Values estimated by a neural network for real and hypothetical materials.

* TaMnRhIr (I-4m2): ML-r²SCAN estimated band gap 0.00 eV
* BaMnTeO6 (P312): ML-r2SCAN+U estimated band gap 2.94 eV
* ordered Ba₀.₃₇₅Sr₀.₅Ca₀.₁₂₅ (#71): ML-r²SCAN estimated band gap 0.00 eV
* MnO₂₄P₆Sb₂Ti₃ (#1): ML-r2SCAN+U estimated band gap 0.78 eV
* MgRhSn2 (C2/m): ML-r²SCAN estimated band gap 0.00 eV
* NiPdZr₄ (#124): ML-r²SCAN estimated band gap 0.00 eV
* Cs2K3Zr9CO18 (P21/c): ML-r²SCAN estimated band gap 0.41 eV
* SrZn2Al6 (P4/mmm): ML-r²SCAN estimated band gap 0.00 eV